Surrogate-model predictions

Formula  Case  Theory  E_b for (Nb_{Hf}–Li_{i})× from Nb_{Hf}′ + Li_{i}• (isolated defects minus complex) [eV]
monoclinic HfO2  Nb_{Hf}–Li_{i} complex  ML-estimated HSE06  0.54